Compound  Symmetry  Case  Method  Result
Re₂B₃(0001) slab  P-6m2  -  ML-DFT (r2SCAN)  work function φ 4.5 eV
Hf₄AlP  I422  -  ML-DFT (r2SCAN)  estimated band gap E_g 0.0 eV
SrTa8O14  Pbam  (010) surface, from the bulk band edges  ML-hybrid DFT (HSE06)  valence band maximum below the vacuum level 6.0 eV
Na2YNi2V2O8(AsO4)  Cc  -  ML-r²SCAN+U  bulk modulus 98 GPa